{"compound": "monoclinic BaIn6Ga3Sn2Ir3", "space_group": "C2/m, #12", "method": "ML-r²SCAN", "plasma energy [eV]": 3.3}
{"compound": "PdCo3", "space_group": "P21/m", "method": "ML-r²SCAN", "plasma energy [eV]": 6.2}